These calculated values have been blurred a little, so none is exact

{"formula": "baddeleyite-type HfO2", "case": "single O interstitial adjacent to one S atom in place of a host O atom", "xc": "approximate HSE06", "remark": "S_O–O_i(0) has rearranged away from the named sites", "charge-neutral pair binding energy [eV]": 2.13}